# Properties predicted by machine learning for known or invented materials (not first-principles results)

Calculations on SrY2AlCu7O10 (space group P3) with ML-r2SCAN yield a shear elastic modulus of 36.7 GPa.

Calculations on tetragonal RhPd6Te (space group P4/mmm, No. 123) with ML-r2SCAN yield a shear elastic modulus of 39.4 GPa.

With ML-r2SCAN, we obtain for rhombohedral Co2IrPt2 (space group R-3m, No. 166) a shear elastic modulus of 112 GPa.

Calculations on Ni4BiS3 (space group P-42m) with ML-r2SCAN yield a shear elastic modulus of 30.6 GPa.

Calculations on tetragonal DyIn8Ga7Ni4Ir14 (space group I-4m2, No. 119) with ML-r2SCAN yield a shear elastic modulus of 72 GPa.

With ML-r2SCAN, we obtain for rhombohedral CuSnO3 (space group R3c, No. 161) a shear elastic modulus of 79 GPa.

Calculations on orthorhombic Rb3As9P2 (space group Pbcn, No. 60) with ML-r²SCAN+rVV10 yield a shear elastic modulus of 6.5 GPa.

Calculations on tetragonal CaEu2NbO6 (space group I-42m, No. 121) with ML-r2SCAN yield a shear elastic modulus of 59 GPa.

With ML-r2SCAN, we obtain for cubic GaCu4Li (space group F-43m, No. 216) a shear elastic modulus of 38.9 GPa.

Calculations on orthorhombic Hg2SO3 (space group Pnn2, No. 34) with ML-r2SCAN yield a shear elastic modulus of 9.6 GPa.

Calculations on orthorhombic Nb2CoSb (space group Ama2, No. 40) with ML-r2SCAN yield a shear elastic modulus of 78 GPa.

Calculations on Zr2CN3O10 (space group P-3m1) with ML-r²SCAN+rVV10 yield a shear elastic modulus of 17.4 GPa.

Calculations on monoclinic Ba2MgBr6 (space group P21/c, No. 14) with ML-r²SCAN+rVV10 yield a shear elastic modulus of 11.0 GPa.

Calculations on tetragonal Al5VFe5Co6Rh2 (space group P4mm, No. 99) with ML-r2SCAN yield a shear elastic modulus of 112 GPa.

Calculations on BaYGa2Ag2 (space group Imma) with ML-r2SCAN yield a shear elastic modulus of 24.6 GPa.

Calculations on orthorhombic Fr2Al2CoNiF12 (space group Imma, No. 74) with ML-r²SCAN+U yield a shear elastic modulus of 36.0 GPa.

With ML-r2SCAN, we obtain for trigonal Pt2Au6Mg (space group P-3m1, No. 164) a shear elastic modulus of 31.4 GPa.

Calculations on MgGa4Sb4S (space group Cm) with ML-r²SCAN+rVV10 yield a shear elastic modulus of 30.3 GPa.

Calculations on monoclinic Re9Al8Ge10 (space group C2, No. 5) with ML-PBEsol yield a shear elastic modulus of 123 GPa.

Calculations on monoclinic Hf4GaN2 (space group C2/m, No. 12) with ML-r2SCAN yield a shear elastic modulus of 106 GPa.

With ML-r2SCAN, we obtain for Nb4InGaN2 (space group P-6m2) a shear elastic modulus of 94 GPa.

Calculations on monoclinic Y5Ge8Pd8Rh3 (space group P21/m, No. 11) with ML-r2SCAN yield a shear elastic modulus of 48.3 GPa.

With ML-r2SCAN, we obtain for ZnNiSnTe4 (space group Imma) a shear elastic modulus of 23.7 GPa.

Calculations on trigonal SbSnTe3 (space group P-31m, No. 162) with ML-r²SCAN+rVV10 yield a shear elastic modulus of 11.8 GPa.